These calculated values have been blurred a little, so none is exact

Formula  Symmetry  Case  Functional  Remark  Result
monoclinic HfO2  -  Sr on the Hf site beside La in place of one Hf atom  approximate HSE06  the host may rearrange around La_Hf–Sr_Hf(0); the host may rearrange around Sr_Hf(0)  binding energy (positive if they attract) (between neutral defects) 1.03 eV
low quartz (SiO2)  -  complex of B replacing a Si atom and P replacing a Si atom  approximate HSE06  -  binding energy (positive if they attract) (B_Si(0) + P_Si(+1) → B_Si–P_Si(+1)) -0.32 eV
4H-SiC  P63mc  Ti on the Si site next to a N atom at an interstitial site  approximate HSE06  Ti_Si–N_i can rearrange into a lower defect; N_i can rearrange into a lower defect  fixed-charge binding energy (q = -1) 1.9 eV
wurtzite GaN  P63mc  C on Ga's site next to a vacancy of Ga  approximate HSE06  -  charge-conserving binding energy for C_Ga(+1) + v_Ga(-1) → C_Ga–v_Ga(0) 1.94 eV
monoclinic ZrO2  P21/c  germanium on the zirconium site next to a vacancy on the oxygen site  approximate HSE06  -  E_B (neutral) 2.54 eV
HfZrO4  Pc  gallium in place of one hafnium atom paired with yttrium at a zirconium site, an ordered alloy  approximate HSE06  the host may rearrange around Ga_Hf–Y_Zr(+2); the host may rearrange around Ga_Hf(+1); the host may rearrange around Y_Zr(+1)  charge-conserving binding energy for Ga_Hf(+1) + Y_Zr(+1) → Ga_Hf–Y_Zr(+2) 1.29 eV
cubic Sc2O3  -  silicon atom occupying a scandium site next to an extra, interstitial hydrogen atom  approximate HSE06  -  binding energy (positive if they attract) (Si_Sc(+1) + H_i(-1) → Si_Sc–H_i(0)) 0.41 eV
Cu2O  Pn-3m  Cl_O-Mg_Cu complex  approximate HSE06  Cl_O–Mg_Cu can rearrange into a lower defect  complex binding energy, Cl_O(+1) + Mg_Cu(+1) → Cl_O–Mg_Cu(+2) -0.36 eV